Approximate values from a learned model

Task: estimate the ML-DFT-r2SCAN result for intermetallic Hf3Mg (P6_3/mmc).
Answer: estimated band gap 0.00 eV